# Machine-learning estimates for known or invented materials (not simulated directly)

Formula  Space group  System  Method  Remark  Charge-state transition level (0/1-) under the CBM [eV]
Sr2PdIrO6  C2/m  Pd vacancy  ML-DD-RSH-CAM  further charges may be stable  1.20